Surrogate-model predictions

surrogate HSE06 run on ferroelectric orthorhombic hafnium(IV) oxide, N_i–Na_Hf complex finished: complex binding energy (isolated defects minus complex) for (Na_Hf-N_i)^{•} from Na_Hf′ + N_i^{••} = 2.45 eV